Estimates from a network trained on simulations for known or invented materials (not calculations):

Q: What does ML-r²SCAN give for the (10-17) surface plane of rhombohedral Y48In16NiAg7 [R-3m]?
A: The surface energy σ is 1.1 J/m².